Surrogate-model predictions

Formula; Theory; Work of separation [J/m²]
B1 ThSe (100) on a body-centered cubic Na (110) substrate; estimated r2SCAN+rVV10; 0.4
I4/mcm CuAl2(110) on F-43m NiMnSb(100); estimated r2SCAN+rVV10; 3